Machine-learning estimates, not calculations

ML-predicted HSE06 gives a nearest-neighbor pair of a zinc atom occupying a carbon site and beryllium replacing a silicon atom in 4H-SiC a fixed-charge binding energy (q = +3) of 3.02 eV.

ML-HSE06 predicts that N on O's site next to interstitial Mn in monoclinic HfO2 has a binding energy (positive if they attract) (N_O(-1) + Mn_i(-1) → N_O–Mn_i(-2)) of -0.03 eV.

ML-estimated HSE06 gives the Zn_Ga substitutional defect in the first coordination shell of Si substituting for N in hexagonal GaN a pair binding energy at total charge 0 of 1 eV.

ML-predicted HSE06 predicts that an extra, interstitial H atom next to a K interstitial in alpha-quartz SiO2 in P3221 has a fixed-charge binding energy (q = 0) of 1.84 eV.

ML-predicted HSE06 predicts that the As_N-B_Al complex in wurtzite AlN in P63mc has a binding energy (attraction positive) for As_N(0) + B_Al(0) → As_N–B_Al(0) of 1.19 eV.

ML-estimated HSE06 predicts that an extra Mn atom between lattice sites directly beside the Mn interstitial in monoclinic ZrO2 has a fixed-charge binding energy (q = -1) of 0.56 eV.

estimated HSE06 gives a tellurium atom occupying an oxygen site beside beryllium substituting for aluminum in corundum (Al2O3) an equilibrium binding energy at the conduction band's bottom of 0.92 eV.